# Machine-learning estimates

When BaIn2O2Te2 (space group Cccm) is calculated with ML-r2SCAN+rVV10, the hole eff. mass is 0.74 m₀. When BrClH6Si7 (space group Pna2_1) is calculated with ML-r2SCAN+rVV10, the hole eff. mass is 1.61 m₀.